| Crystal | Theory | Remark | Result |
|---|---|---|---|
| β-In0.25Ga1.75O3/β-Al1.25Ga0.75O3 interface on β-Al1.25In0.25Ga0.5O3(001) | an ML model of a dielectric-dependent hybrid + spin-orbit coupling | this method failed a lab check | valence band offset (β-In0.25Ga1.75O3 relative to β-Al1.25Ga0.75O3) 0.2 eV |
| AgNbO3/KTaO3 on LaScO3(001) | an ML model of a dielectric-dependent hybrid + spin-orbit coupling | this method failed a lab check | valence band offset (AgNbO3 relative to KTaO3) 0.7 eV |
| BiGaO3/Ca0.5Pb0.5Sn0.25Ti0.75O3 interface on LaAlO3(001) | an ML model of a dielectric-dependent hybrid + spin-orbit coupling | this method failed a lab check | valence band offset (BiGaO3 relative to Ca0.5Pb0.5Sn0.25Ti0.75O3) -0.3 eV |
| β-AlIn0.5Ga0.5O3/β-Al0.25In0.5Ga1.25O3 interface on β-Al0.25In0.25Ga1.5O3(001) | an ML model of a dielectric-dependent hybrid + spin-orbit coupling | this method failed a lab check | valence band offset (β-AlIn0.5Ga0.5O3 relative to β-Al0.25In0.5Ga1.25O3) -0.2 eV |
| β-Al0.75In0.25GaO3/β-Al0.5In0.5GaO3 interface on β-AlGaO3(−201) | an ML model of a dielectric-dependent hybrid + spin-orbit coupling | this method failed a lab check | valence band offset (β-Al0.75In0.25GaO3 relative to β-Al0.5In0.5GaO3) -0.4 eV |
| β-In0.25Ga1.75O3/β-AlIn0.25Ga0.75O3 on β-AlIn0.25Ga0.75O3(010) | an ML model of a dielectric-dependent hybrid + spin-orbit coupling | this method failed a lab check | valence band offset (β-In0.25Ga1.75O3 relative to β-AlIn0.25Ga0.75O3) 0.1 eV |
| Ba0.5Sr0.5TiO3/K0.5Na0.5SbO3 interface on KNbO3(001) | an ML model of a dielectric-dependent hybrid + spin-orbit coupling | this method failed a lab check | valence band offset (Ba0.5Sr0.5TiO3 relative to K0.5Na0.5SbO3) 0.7 eV |
| β-In0.25Ga1.75O3/β-Bi1.25Sc0.75O3 on β-Al0.75Ga1.25O3(−201) | an ML model of a dielectric-dependent hybrid + spin-orbit coupling | this method failed a lab check | valence band offset (β-In0.25Ga1.75O3 relative to β-Bi1.25Sc0.75O3) -1.2 eV |
| LaAl0.5Lu0.5O3/KNbO3 on Sr0.5Pb0.5SnO3(001) | an ML model of a dielectric-dependent hybrid + spin-orbit coupling | this method failed a lab check | valence band offset (LaAl0.5Lu0.5O3 relative to KNbO3) 0.0 eV |
| K0.5Na0.5TaO3/calcium hafnate interface on Ca0.5Pb0.5Zr0.5Hf0.5O3(001) | an ML model of a dielectric-dependent hybrid + spin-orbit coupling | this method failed a lab check | valence band offset (K0.5Na0.5TaO3 relative to CaHfO3) 0.4 eV |
| β-In0.5Ga1.5O3/β-In0.25Ga1.75O3 on β-AlIn0.25Ga0.75O3(001) | an ML model of a dielectric-dependent hybrid + spin-orbit coupling | this method failed a lab check | valence band offset (β-In0.5Ga1.5O3 relative to β-In0.25Ga1.75O3) 0.1 eV |
| Ca0.5Pb0.5Sn0.75Ti0.25O3/CaHf0.75Sn0.25O3 interface on KTa0.75Nb0.25O3(001) | an ML model of a dielectric-dependent hybrid + spin-orbit coupling | this method failed a lab check | valence band offset (Ca0.5Pb0.5Sn0.75Ti0.25O3 relative to CaHf0.75Sn0.25O3) 1.4 eV |
| YLuO3/SrZr0.25Ti0.75O3 on KNbO3(001) | an ML model of a dielectric-dependent hybrid + spin-orbit coupling | this method failed a lab check | valence band offset (YLuO3 relative to SrZr0.25Ti0.75O3) 0.4 eV |
| potassium tantalate/NaTa0.5Sb0.5O3 interface on NaTaO3(001) | an ML model of a dielectric-dependent hybrid + spin-orbit coupling | this method failed a lab check | valence band offset (KTaO3 relative to NaTa0.5Sb0.5O3) 0.5 eV |
| β-Al1.25In0.5Ga0.25O3/β-Al1.5Ga0.5O3 interface on β-Al0.5Ga1.5O3(−201) | an ML model of a dielectric-dependent hybrid + spin-orbit coupling | this method failed a lab check | valence band offset (β-Al1.25In0.5Ga0.25O3 relative to β-Al1.5Ga0.5O3) 0.6 eV |
| β-Al1.25In0.5Ga0.25O3/β-Al0.75Ga1.25O3 interface on β-In0.25Ga1.75O3(010) | an ML model of a dielectric-dependent hybrid + spin-orbit coupling | this method failed a lab check | valence band offset (β-Al1.25In0.5Ga0.25O3 relative to β-Al0.75Ga1.25O3) -0.2 eV |
| Ba0.5Sr0.5TiO3/calcium hafnate interface on Ba0.5Sr0.5TiO3(001) | an ML model of a dielectric-dependent hybrid + spin-orbit coupling | this method failed a lab check | valence band offset (Ba0.5Sr0.5TiO3 relative to CaHfO3) 0.8 eV |
| sodium tantalate/lanthanum aluminate interface on SrTiO3(001) | an ML model of a dielectric-dependent hybrid + spin-orbit coupling | this method failed a lab check | valence band offset (NaTaO3 relative to LaAlO3) -0.3 eV |
| β-Al1.25In0.5Ga0.25O3/β-Al0.5In0.25Ga1.25O3 on β-Al0.5In0.25Ga1.25O3(−201) | an ML model of a dielectric-dependent hybrid + spin-orbit coupling | this method failed a lab check | valence band offset (β-Al1.25In0.5Ga0.25O3 relative to β-Al0.5In0.25Ga1.25O3) -0.1 eV |
| β-Al1.5Ga0.5O3/β-In0.25Ga1.75O3 interface on β-Ga2O3(−201) | an ML model of a dielectric-dependent hybrid + spin-orbit coupling | this method failed a lab check | valence band offset (β-Al1.5Ga0.5O3 relative to β-In0.25Ga1.75O3) -0.5 eV |
| BaHf0.25Sn0.75O3/BiScO3 on BaTiO3(001) | an ML model of a dielectric-dependent hybrid + spin-orbit coupling | this method failed a lab check | valence band offset (BaHf0.25Sn0.75O3 relative to BiScO3) -1.5 eV |
| CaSnO3/Sr0.5Pb0.5Hf0.75Ti0.25O3 on Sr0.5Pb0.5Hf0.5Sn0.5O3(001) | an ML model of a dielectric-dependent hybrid + spin-orbit coupling | this method failed a lab check | valence band offset (CaSnO3 relative to Sr0.5Pb0.5Hf0.75Ti0.25O3) -1.5 eV |
| lead titanate/Ba0.5Sr0.5TiO3 interface on LaGa0.75Sc0.25O3(001) | an ML model of a dielectric-dependent hybrid + spin-orbit coupling | this method failed a lab check | valence band offset (PbTiO3 relative to Ba0.5Sr0.5TiO3) 0.9 eV |
| SrZr0.25Hf0.75O3/La0.5Y0.5ScO3 interface on LaAl0.25Sc0.75O3(001) | an ML model of a dielectric-dependent hybrid + spin-orbit coupling | this method failed a lab check | valence band offset (SrZr0.25Hf0.75O3 relative to La0.5Y0.5ScO3) -0.6 eV |